Neural-network predictions for materials that may not exist:

1. Sr$_4$ZrN$_3$ (#166), (01$\bar{1}$8) slab: ML-RPBE adsorption energy of O by RPBE -2.44 eV
2. Ni$_5$Ge$_3$(100)/Ba$_2$ZnSb$_2$(010) Schottky contact: ML-r2SCAN+rVV10 with HSE06 band edges (remark: this method failed a lab check) electron barrier 0.32 eV
3. PdIn$_4$Ga (#164): ML-r2SCAN plasma frequency 6.53 eV
4. thorium nitride bromide (ThNBr) (#14), (011) slab: ML-r2SCAN surface energy 0.65 J/m2
5. melt-quenched amorphous Hf$_{31.5}$Si$_5$Zr$_{1.9}$O$_{30.8}$N$_{30.8}$: ML-r2SCAN+rVV10 (remark: a learned potential made the glass) Young's modulus 162 GPa
6. La in the Pt matrix (T = 700 K): ML-r2SCAN free energy of segregation to grain boundaries -1.38 eV
7. YFe$_2$Si$_2$ (#139): ML-r2SCAN (remark: without LO-TO splitting) highest zone-center phonon 402 cm-1
8. melt-quenched amorphous B$_{18.8}$La$_{14.2}$Zn$_{8.8}$O$_{58.2}$: ML-r2SCAN+rVV10 (remark: a learned potential made the glass) density 4.80 g/cm³
9. RuPS (#14), fluorine at the sulfur position: ML-r2SCAN with HSE06 band edges (remark: further charges may be stable) transition level above valence band (0/-1) 0.85 eV
10. melt-quenched amorphous Mg$_{46.8}$Sc$_{5.2}$O$_{35.1}$N$_{13}$: an ML model of a learned potential density 3.00 g/cm³
11. SrPbO$_2$ (#14), (001) slab: ML-r2SCAN+rVV10 ionization potential 4.31 eV
12. La$_2$Fe$_{14}$B (#12), neutral lanthanum vacancy defect, La-rich: ML-r2SCAN formation energy 3.49 eV
13. SnGe$_7$Te$_8$ (#160): ML-GW (G0W0@r2SCAN) estimated band gap 0.63 eV
14. Zn4MnTe5 (Cm): ML-r2SCAN+rVV10 and HSE06 electronic permittivity 7.14
15. HfNi$_2$IrB (#123): ML-r2SCAN formation energy -0.53 eV/atom
16. Cs$_3$SI (#129), (101) slab: ML-r2SCAN ionization potential 2.97 eV